crystal  space group  case  theory  remark  result
Fe2HfSe4 (001)  C2/m, No. 12  -  ML-r²SCAN  -  vacuum work function 4.92 eV
Cd4Ge24Te21O7  P21, No. 4  -  ML-r2SCAN+rVV10  -  effective hole mass 0.74 m_e
a-Al0.37Hf0.37Nb0.16Pb0.1O1.79  -  -  ML-r2SCAN+rVV10  a learned potential made the glass  formation energy relative to the pure elements -3.22 eV per atom
Ga in Ag at 800 K  -  -  ML-r²SCAN  -  GB segregation free energy -0.19 eV
Sr6N2Te3 (105)  I4/mmm, No. 139  from the bulk band edges  ML-HSE06  -  ionization energy 3.31 eV
Pd3As7  P-3  (0001) surface  ML-r2SCAN+rVV10  -  surface energy per unit area 0.95 J/m²
Li2TaO3  I4/mmm  -  ML-r²SCAN  -  formation energy -2.55 eV per atom
BeCdZn2P4 (001)  P21, No. 4  -  ML-r2SCAN+rVV10  -  surface energy per unit area 0.76 J/m²
ZnMn2O8  P-3, No. 147  oxygen vacancy (V_{O}) diffusion, ion charge: -2, path: the easiest  ML-r2SCAN on a learned potential's paths  -  migration energy ΔEm 0.87 eV
Ca3Mo2N6  I4/mmm  -  ML-r²SCAN  -  formation energy -0.92 eV per atom
TaNS  R-3m  -  ML-r2SCAN+rVV10  -  effective hole mass 0.86 m_e
Al3Sc(111) in contact with Ta-terminated TaB2(0001)  -  -  ML-r2SCAN+rVV10  this method failed a lab check  work of separation W_sep 4.07 J/m²
KSbTe2  P-1, No. 2  -  ML-HSE06  -  high-frequency relative permittivity 8.5
CaHfV2O8  I-4, No. 82  -  ML-HSE06  -  high-frequency relative permittivity 4.51
Fe3NbO6  R-3, No. 148  -  ML-r2SCAN+U and HSE06  -  high-frequency relative permittivity 5.91
cubic PbTe(100) covered by orthorhombic SrRuO3(100)  -  -  ML-r2SCAN+rVV10 with HSE06 band edges  this method failed a lab check  n-type Schottky barrier height 0.00 eV